Estimated by a model fitted to DFT

Crystal & Space group & Case & Method & Result \\
\hline
monoclinic HfO2 & P21/c & interstitial Be next to interstitial K & ML-HSE06 & binding energy E_b (E_F at midgap, positive = bound) -0.24 eV \\
indium phosphide & - & substitutional Ga on the P site complexed with substitutional Na on the In site (GaP–NaIn) & ML-HSE06 & binding energy E_b (Ga_{P}•• + Na_{In}× → (Ga_{P}–Na_{In})••, positive = bound) 2.9 eV \\
monoclinic zirconia & - & substitutional B on the Zr site complexed with substitutional Sr on the Zr site (BZr–SrZr) & ML-estimated HSE06 & binding energy E_b (neutral defects, positive = bound) 1.81 eV \\
monoclinic gallium oxide & - & substitutional Sc on the Ga site complexed with Co in an interstitial position (Sc_{Ga}–Coᵢ) & ML-HSE06 & binding energy E_b (Sc_{Ga}× + Coᵢ• → (Sc_{Ga}–Coᵢ)•, positive = bound) 0.07 eV \\
zinc-blende SiGe & F-43m & substitutional P on the Ge site complexed with Cu in an interstitial position (P_{Ge}–Cuᵢ), compositionally ordered alloy & ML-predicted HSE06 & binding energy E_b (P_{Ge}• + Cuᵢ• → (P_{Ge}–Cuᵢ)••, positive = bound) -0.28 eV \\
molybdenite (molybdenum disulfide) & P6₃/mmc & substitutional La on the Mo site complexed with a Mo vacancy (LaMo–VMo) & ML-estimated HSE06 & binding energy E_b (La_{Mo}′ + V_{Mo}′ → (La_{Mo}–V_{Mo})′′, positive = bound) 1.3 eV \\
zinc oxide & - & substitutional Si on the Zn site complexed with Cu in an interstitial position (Si_{Zn}–Cuᵢ) & ML-HSE06 & binding energy E_b (E_F at midgap, positive = bound) -1.01 eV \\
cubic indium oxide & - & substitutional Ge on the In site complexed with substitutional Mn on the In site (GeIn–MnIn) & ML-predicted HSE06 & binding energy E_b (E_F at the CBM, positive = bound) 0.01 eV \\
gallium arsenide & - & substitutional Se on the As site complexed with substitutional W on the Ga site (SeAs–WGa) & ML-estimated HSE06 & binding energy E_b (neutral defects, positive = bound) 0.8 eV \\
C & Fd-3m & Be on C's site next to interstitial Be & estimated HSE06 & binding energy E_b (Be_{C}× + Beᵢ• → (Be_{C}–Beᵢ)•, positive = bound) 3.06 eV \\
4H-SiC & P63mc & Bi on C's site next to a vacancy of Si & surrogate HSE06 & binding energy E_b (Bi_{C}• + V_{Si}× → (Bi_{C}–V_{Si})•, positive = bound) 4.44 eV \\
germanium & - & substitutional F dopant complexed with O in an interstitial position (F_{Ge}–Oᵢ) & ML-HSE06 & binding energy E_b (F_{Ge}′ + Oᵢ× → (F_{Ge}–Oᵢ)′, positive = bound) 1.12 eV \\
theta-alumina & - & substitutional F on the O site complexed with substitutional Se on the O site (FO–SeO) & estimated HSE06 & binding energy E_b (F_{O}• + Se_{O}× → (F_{O}–Se_{O})•, positive = bound) 0.31 eV \\
HZO & Pc & substitutional Y on the Hf site complexed with a Hf vacancy (YHf–VHf), compositionally ordered alloy & surrogate HSE06 & binding energy E_b (Y_{Hf}′ + V_{Hf}′′ → (Y_{Hf}–V_{Hf})′′′, positive = bound) 0.05 eV \\
aluminum nitride & - & substitutional Na on the Al site complexed with substitutional Y on the Al site (NaAl–YAl) & ML-HSE06 & binding energy E_b (Na_{Al}• + Y_{Al}• → (Na_{Al}–Y_{Al})••, positive = bound) 0.17 eV \\
IGZO & P2/m & substitutional Ti on the Zn site complexed with substitutional Y on the In site (TiZn–YIn), compositionally ordered alloy & ML-HSE06 & binding energy E_b (neutral defects, positive = bound) 0.1 eV \\
cubic boron arsenide & F-43m & substitutional Cl on the As site complexed with substitutional Si on the B site (ClAs–SiB) & ML-estimated HSE06 & binding energy E_b (Cl_{As}• + Si_{B}• → (Cl_{As}–Si_{B})••, positive = bound) -0.22 eV \\
beta-silicon nitride & P6₃/m & substitutional Hf on the Si site complexed with a Si vacancy (HfSi–VSi) & estimated HSE06 & binding energy E_b (neutral defects, positive = bound) 1.34 eV \\
low quartz (silica) & - & substitutional N on the O site complexed with substitutional Se on the O site (NO–SeO) & ML-HSE06 & binding energy E_b (N_{O}× + Se_{O}× → (N_{O}–Se_{O})×, positive = bound) 0.36 eV \\
zinc-blende ZnSe & F-43m & Al on Zn's site next to S on Se's site & ML-predicted HSE06 & binding energy E_b (Al_{Zn}• + S_{Se}× → (Al_{Zn}–S_{Se})•, positive = bound) 0.13 eV \\
disilicon dinitride oxide & Cmc2₁ & substitutional F on the O site complexed with substitutional Ga on the N site (FO–GaN) & ML-estimated HSE06 & binding energy E_b (neutral defects, positive = bound) 2.02 eV \\
hexagonal La2O3 & P-3m1 & Ga on La's site next to interstitial O & estimated HSE06 & binding energy E_b (Ga_{La}× + Oᵢ× → (Ga_{La}–Oᵢ)×, positive = bound) 0.07 eV \\
silicon & - & substitutional Cl dopant complexed with vanadium in an interstitial position & ML-HSE06 & binding energy E_b (Cl_{Si}× + vanadiumᵢ• → (Cl_{Si}–vanadiumᵢ)•, positive = bound) 1.71 eV \\
magnesium oxide & - & substitutional As on the O site complexed with substitutional Zn on the Mg site (AsO–ZnMg) & surrogate HSE06 & binding energy E_b (E_F at the VBM, positive = bound) 0.04 eV \\